Compound	Symmetry	Method	Result
V<sub>4</sub>ReSi<sub>7</sub>Ir<sub>20</sub>	#12	ML-DFT-r2SCAN	ν 0.294
Zr<sub>4</sub>Ni<sub>3</sub>Zn	#123	ML-DFT-r2SCAN	L* 73.9
Ca<sub>2</sub>FeAlO<sub>5</sub>	#62	ML-r2SCAN+U	predicted minimum vertical gap between the valence and conduction bands 2.43 eV
Mg<sub>3</sub>Au<sub>2</sub>Al<sub>4</sub>	#12	ML-DFT-r2SCAN	unscreened Drude ħω_p 6.02 eV
Sr<sub>3</sub>BCNBr<sub>2</sub>	#62	ML-DFT-r2SCAN	A<sub>U</sub> 0.83
ZnCoCu8Pt2Rh2	P3m1	ML-DFT-r2SCAN	E 178 GPa
Y<sub>6</sub>NiSe<sub>4</sub>	#63	ML-DFT-r2SCAN	plasma frequency along the direction where it is lowest 1.74 eV
Al<sub>4</sub>InPd<sub>4</sub>W<sub>11</sub>	#87	ML-DFT-r2SCAN	bulk-to-shear modulus ratio 2.41
RbLiCdTe<sub>2</sub>	#119	ML-DD-r2SCANH with spin-orbit coupling	lowest direct band-to-band transition energy minus band gap in DD-r2SCANH 0.001 eV
ordered Cd<sub>0.75</sub>Zn<sub>0.25</sub>Te	#121	ML-r2SCAN+rVV10 and r2SCAN	Froehlich coupling parameter of the electron polaron 0.292
Ti<sub>2</sub>Nb<sub>6</sub>Si	#12	ML-DFT-r2SCAN	σ<sub>abs</sub>/V for a small spherical nanoparticle in water at λ = 700–1350 nm 3.53 μm²/μm³
Mg3Si2H4S3O6	P2/m	ML-r2SCAN+rVV10 shifted to the HSE06 gap	predicted energy difference ΔE (absorption onset minus band gap) 0.419 eV